Rough figures, taken from calculations and perturbed at random

Compound, System, Functional, Result
4H-SiC, Ge_Si substitution paired with a C_i interstitial, approximate HSE06, binding energy (positive if they attract) (Ge_Si(0) + C_i(-1) → Ge_Si–C_i(-1)) -0.41 eV
polar orthorhombic HfO2, substitutional N on the O site as a nearest neighbour of the H_i defect, approximate HSE06, energy gain upon N_O(+1) + H_i(+1) → N_O–H_i(+2) 0.34 eV